Machine-learning estimates, not calculations

Interstitial F next to interstitial Fe in 4H-SiC (space group P63mc) was studied in ML-estimated DFT-HSE06, where its pairing energy (positive = bound) for F_i^• + Fe_i^• -> (F_i–Fe_i)^•• equals 0.29 eV.
Sc on Hf's site next to interstitial N in monoclinic HfO2 (space group P21/c) was studied in ML-predicted DFT-HSE06, where its pairing energy (positive = bound) for Sc_Hf′ + N_i′′′ -> (Sc_Hf–N_i)′′′′ equals -0.44 eV.
Within ML-estimated DFT-HSE06, Si on Zr's site next to W on Zr's site in monoclinic ZrO2 (space group P21/c) (remark: shallow levels aren't counted) is found to have an ε(+2/+3) − E_v of 0.34 eV.
A Ca atom occupying a Ga lattice site next to a Se atom occupying an O lattice site in monoclinic Ga2O3 was studied in ML-DFT-HSE06 (remark: shallow levels aren't counted), where its ε(+1/+3) − E_v equals 1.21 eV.